Estimated by a model fitted to DFT

ML-estimated HSE06 predicts that one Mn atom in an interstitial position immediately neighbouring Li substituting for Al in α-Al2O3 (R-3c) has a complex binding energy for total charge +1 of 3.6 eV.